Values estimated by a neural network for known or invented materials

Q: What does ML-HSE give for RbHf2TaN4 (P-6m2)?
A: The estimated band gap with spin-orbit coupling is 0.21 eV.

Task: estimate the ML-r²SCAN result for Zn₅PtLa₆ (Cmmm).
Answer: estimated band gap with spin-orbit coupling 0.00 eV